ML estimates for real and hypothetical materials.

When glassy S0.53Cr0.33Ge0.14 is calculated with ML-r2SCAN+D3 (remark: a learned potential made the glass), the predicted E_g excluding tail states is 2.03 eV.
We ran ML-r2SCAN on Pd6CuZn2 in P4_2/mnm, No. 136 and found that its Drude plasma frequency is 4.66 eV.